Machine-learning estimates, not calculations

Within ML-predicted r2SCAN+rVV10, TaP(001) [I4_1md] covered by RhSi(111) [P2_13] is found to have a work of separation per unit area of 4.9 J m⁻². Within ML-predicted r2SCAN+rVV10, P42/mnm TiO2(100) on P-3m1 CaMg2N2(0001) is found to have a work of separation per unit area of 1.05 J m⁻². Within ML-predicted r2SCAN+rVV10, Co(100) [Fm-3m] covered by PaIr3(111) [Pm-3m] is found to have a work of separation per unit area of 4.48 J m⁻². MgI2(0001) [P-3m1] covered by Ir(100) [Fm-3m] was studied in ML-predicted r2SCAN+rVV10 (remark: this method failed a lab check: work of separation), where its work of separation per unit area equals 0.46 J m⁻². Within ML-predicted r2SCAN+rVV10, Cu2CdSnS4(001) [I-42m] covered by TiC(100) [Fm-3m] (remark: this method failed a lab check: work of separation) is found to have a work of separation per unit area of 0.85 J m⁻². Ca2SnO4(010) [Pbam] covered by MgNb2O6(100) [Pbcn] was studied in ML-predicted r2SCAN+rVV10, where its work of separation per unit area equals 2.18 J m⁻². Within ML-predicted r2SCAN+rVV10, ZrSe2(0001) [P-3m1] covered by PbSe(111) [Fm-3m] is found to have a work of separation per unit area of 0.29 J m⁻². TiTe2(0001) [P-3m1] covered by Hf2S(10-10) [P6_3/mmc] was studied in ML-predicted r2SCAN+rVV10, where its work of separation per unit area equals 0.62 J m⁻². Within ML-predicted r2SCAN+rVV10, TaO2(110) [P4_2/mnm] covered by TaB2(10-12) [P6/mmm] is found to have a work of separation per unit area of 2.07 J m⁻². Pm-3m YZn(111) on P6/mmm AlB2(0001) was studied in ML-predicted r2SCAN+rVV10, where its work of separation per unit area equals 3.49 J m⁻². Pm-3m ZrRh3(110) on Fm-3m Na2Se(110) was studied in ML-predicted r2SCAN+rVV10 (remark: this method failed a lab check: work of separation), where its work of separation per unit area equals 1.35 J m⁻². Within ML-predicted r2SCAN+rVV10, Pt(111) bonded to NiGe(111) (remark: this method has passed no lab check, and failed one on pairs that react) is found to have an interface separation energy of 3.87 J m⁻². Within ML-predicted r2SCAN+rVV10, BaSnO3(110) [Pm-3m] covered by BaTiO3(110) [P4mm] is found to have a work of separation per unit area of 3.1 J m⁻². TiNiSn(110) [F-43m] covered by SmRh(110) [Pm-3m] was studied in ML-predicted r2SCAN+rVV10 (remark: this method failed a lab check: work of separation), where its work of separation per unit area equals 3.03 J m⁻². MoP2(010) [Cmc2_1] covered by V6Si5(010) [Ibam] was studied in ML-predicted r2SCAN+rVV10, where its work of separation per unit area equals 2.63 J m⁻². Within ML-predicted r2SCAN+rVV10, Dy2O2Te(102) [I4/mmm] covered by HoMg(100) [Pm-3m] (remark: this method failed a lab check: work of separation) is found to have a work of separation per unit area of 1.84 J m⁻². Within ML-predicted r2SCAN+rVV10, P63/mmc Hf(0001) on Cmcm Sr2Ta2O7(010) (remark: this method failed a lab check: work of separation) is found to have a work of separation per unit area of 1.9 J m⁻². Within ML-predicted r2SCAN+rVV10, Ca(111) bonded to HfGeO4(112) (remark: this method failed a lab check: a work of adhesion's change between two substrates) is found to have an interface separation energy of 2.65 J m⁻². Within ML-predicted r2SCAN+rVV10, ZnSiAs2(110) [I-42d] covered by GaP(110) [F-43m] is found to have a work of separation per unit area of 1.94 J m⁻². Within ML-predicted r2SCAN+rVV10, Sc2Si2O7(110) [C2/m] covered by TaN(10-10) [P-62m] (remark: this method failed a lab check: work of separation) is found to have a work of separation per unit area of 2.48 J m⁻². BiI3(01-12) [R-3] covered by NaCl(100) [Fm-3m] was studied in ML-predicted r2SCAN+rVV10, where its work of separation per unit area equals 0.21 J m⁻². Within ML-predicted r2SCAN+rVV10, NaH(100) [Fm-3m] covered by Pt2Ge(10-11) [P-62m] (remark: this method failed a lab check: work of separation) is found to have a work of separation per unit area of 1.61 J m⁻². SiO2(001) [P4_12_12] covered by TaAs(001) [I4_1md] was studied in ML-predicted r2SCAN+rVV10 (remark: this method failed a lab check: work of separation), where its work of separation per unit area equals 1.4 J m⁻². Within ML-predicted r2SCAN+rVV10, CuGaTe2(110) [I-42d] covered by Ca3SnO(110) [Pm-3m] is found to have a work of separation per unit area of 1.21 J m⁻². Within ML-predicted r2SCAN+rVV10, Rh2P(111) [Fm-3m] covered by Pa(110) [I4/mmm] is found to have a work of separation per unit area of 4.12 J m⁻². Within ML-predicted r2SCAN+rVV10, BaPd(111) [Cmcm] covered by YCu5(10-10) [P6/mmm] is found to have a work of separation per unit area of 2.04 J m⁻². LaYO3(100) [Pnma] covered by Mo3B2(201) [P4/mbm] was studied in ML-predicted r2SCAN+rVV10 (remark: this method failed a lab check: work of separation), where its work of separation per unit area equals 2.12 J m⁻². SrHfO3(010) [Pnma] covered by Ta(100) [Im-3m] was studied in ML-predicted r2SCAN+rVV10 (remark: this method failed a lab check: work of separation), where its work of separation per unit area equals 1.84 J m⁻². SrHfO3(010) [Pnma] covered by CuGaSe2(110) [I-42d] was studied in ML-predicted r2SCAN+rVV10, where its work of separation per unit area equals 0.78 J m⁻². P63/mmc Os(10-11) on P63/mmc La(0001) was studied in ML-predicted r2SCAN+rVV10, where its work of separation per unit area equals 4.02 J m⁻². Within ML-predicted r2SCAN+rVV10, Au(001) bonded to B-ended AlB2(0001) (remark: this method has passed no lab check, and failed one on pairs that react) is found to have an interface separation energy of 2.12 J m⁻². CuCl(111)A [F-43m] covered by MgTe(10-10) [P6_3mc] was studied in ML-predicted r2SCAN+rVV10, where its work of separation per unit area equals 0.58 J m⁻².